Estimates for ideal, clean interfaces

Fm-3m NaBr(100) with a P-4m2 InGaAs2(001) [zincblende (100)] overlayer by ML-r2SCAN+rVV10 -> work per unit area to separate the interface into two free surfaces 0.45 J/m^2
Pmn21 Ag3PS4(010) with an I4/m Ti4O5(101) overlayer by ML-r2SCAN+rVV10 (remark: this method failed a lab check: work of separation) -> work per unit area to separate the interface into two free surfaces 2.93 J/m^2
P-31m PbSb2O6(10-12) with a Pcca BiGaO3(001) overlayer by ML-r2SCAN+rVV10 -> work per unit area to separate the interface into two free surfaces 1.27 J/m^2
Pm-3m YbHg(100) on Fm-3m Cs2PbCl6(110) by ML-r2SCAN+rVV10 (remark: this method failed a lab check: work of separation) -> work per unit area to separate the interface into two free surfaces 2.94 J/m^2
P63/mmc NiAs(10-10) with an I4/mmm In(101) overlayer by ML-r2SCAN+rVV10 -> work per unit area to separate the interface into two free surfaces 1.43 J/m^2
P63/mmc V2AlC(10-10) with a Fm-3m HoTe(100) overlayer by ML-r2SCAN+rVV10 -> work per unit area to separate the interface into two free surfaces 1.33 J/m^2
scheelite-structured BaWO4(001) covered by Zn(0001) by ML-r2SCAN+rVV10 (remark: this method failed a lab check: a work of adhesion's change between two substrates) -> reversible work per unit area to separate the interface into two free surfaces 0.34 J/m^2
Pm-3m NbIr3(110) on Amm2 BaTiO3(010) by ML-r2SCAN+rVV10 (remark: this method failed a lab check: work of separation) -> work per unit area to separate the interface into two free surfaces 2.42 J/m^2
Pm-3m YZn(100) on P-3m1 Co2AlSi2(11-20) by ML-r2SCAN+rVV10 -> work per unit area to separate the interface into two free surfaces 2.98 J/m^2
P63/mmc CuScO2(10-10) with a Pm-3m ZrRu(100) overlayer by ML-r2SCAN+rVV10 (remark: this method failed a lab check: work of separation) -> work per unit area to separate the interface into two free surfaces 2.53 J/m^2
Fd-3m Si(110) with a P63/mmc Re(0001) overlayer by ML-r2SCAN+rVV10 (remark: this method failed a lab check: work of separation) -> work per unit area to separate the interface into two free surfaces 3.9 J/m^2
Pnma Sn2S3(101) with an I41md NbAs(001) overlayer by ML-r2SCAN+rVV10 (remark: this method failed a lab check: work of separation) -> work per unit area to separate the interface into two free surfaces 2.36 J/m^2
Fm-3m NdTe(100) with a Fm-3m Pt(111) overlayer by ML-r2SCAN+rVV10 -> work per unit area to separate the interface into two free surfaces 2.8 J/m^2
Pm-3m CuAu3(100) with a Fd-3m PrPt2(111) overlayer by ML-r2SCAN+rVV10 -> work per unit area to separate the interface into two free surfaces 3.21 J/m^2
Pm-3m Po(100) with an I-43d Y2C3(100) overlayer by ML-r2SCAN+rVV10 -> work per unit area to separate the interface into two free surfaces 1.75 J/m^2
Pm-3m HfRu(110) with a Pm-3m LaMg(110) overlayer by ML-r2SCAN+rVV10 -> work per unit area to separate the interface into two free surfaces 2.71 J/m^2